{"compound": "non-crystalline Te61As27Se12", "method": "ML-HSE06", "remark": "a learned potential made the glass", "estimated gap without tail states [eV]": 1.35}
{"compound": "non-crystalline Se48As46S6", "method": "ML-HSE06", "remark": "a learned potential made the glass", "estimated gap without tail states [eV]": 2.16}
{"compound": "non-crystalline SiO2/Sc2O3-doped SrO (17.3 mol% SiO2 and 2 mol% Sc2O3)", "method": "ML-r2SCAN", "remark": "a learned potential made the glass", "estimated gap with tail states [eV]": 3.29}
{"compound": "non-crystalline MgO/La2O3-doped SiO2 (4.1 mol% MgO and 2 mol% La2O3)", "method": "ML-HSE06", "remark": "a learned potential made the glass", "estimated gap with tail states [eV]": 5.99}
{"compound": "non-crystalline As45Ge23Te20Se12", "method": "ML-HSE06", "remark": "a learned potential made the glass", "estimated gap without tail states [eV]": 1.51}
{"compound": "non-crystalline Te54Sb24Si15S7", "method": "ML-r2SCAN+D3", "remark": "a learned potential made the glass", "estimated gap without tail states [eV]": 1.27}
{"compound": "non-crystalline Se48S43Ge9", "method": "ML-r2SCAN+D3", "remark": "a learned potential made the glass", "estimated gap without tail states [eV]": 1.96}
{"compound": "non-crystalline Se55As45", "method": "ML-HSE06", "remark": "a learned potential made the glass", "estimated gap without tail states [eV]": 2.15}
{"compound": "amorphous Si77La23 oxide", "method": "ML-HSE06", "remark": "a learned potential made the glass", "estimated gap with tail states [eV]": 5.83}
{"compound": "non-crystalline SiO2-Al2O3-TiO2 (26.6 mol% Al2O3 and 7.6 mol% TiO2, balance SiO2)", "method": "ML-r2SCAN", "remark": "a learned potential made the glass", "estimated gap with tail states [eV]": 3.25}
{"compound": "non-crystalline SiO2-Al2O3-TiO2 (28.2 mol% Al2O3 and 15.4 mol% TiO2, balance SiO2)", "method": "ML-r2SCAN", "remark": "a learned potential made the glass", "estimated gap with tail states [eV]": 3.10}
{"compound": "non-crystalline Y2O3-SrO-SiO2 (27.4 mol% Y2O3 and 26.8 mol% SiO2, balance SrO)", "method": "ML-HSE06", "remark": "a learned potential made the glass", "estimated gap with tail states [eV]": 4.85}
{"compound": "non-crystalline Te53As27Ga13Se7", "method": "ML-HSE06", "remark": "a learned potential made the glass", "estimated gap without tail states [eV]": 1.41}
{"compound": "non-crystalline Ge40Te36Si13Ga11", "method": "ML-HSE06", "remark": "a learned potential made the glass", "estimated gap without tail states [eV]": 1.47}
{"compound": "amorphous Ta72Si28 oxynitride with 11% N", "method": "ML-HSE06", "remark": "a learned potential made the glass", "estimated gap with tail states [eV]": 3.95}
{"compound": "non-crystalline Y0.55Si0.45O1.11N0.41", "method": "ML-HSE06", "remark": "a learned potential made the glass", "estimated gap with tail states [eV]": 4.35}